{"compound": "In0.125Ga0.875Sb/AlAs0.125Sb0.875 heterojunction grown on Al0.3125Ga0.6875Sb(001)", "method": "ML-HSE06 + spin-orbit coupling", "remark": "this method failed a lab check", "electron barrier from the first layer into the second [eV]": 0.50}
{"compound": "amorphous 75HfO2-13.8P2O5-11.2Al2O3 (mol%)", "method": "ML-r²SCAN+rVV10", "remark": "a learned potential made the glass", "formation energy [eV/atom]": -3.35}
{"compound": "VIr2Te2(110)", "space_group": "I-4", "method": "ML-RPBE", "adsorption energy of H by RPBE [eV]": -0.31}
{"compound": "amorphous Ga0.42Al0.39Y0.19O0.896N0.403", "method": "ML-r2SCAN", "remark": "a learned potential made the glass", "static dielectric constant": 12.7}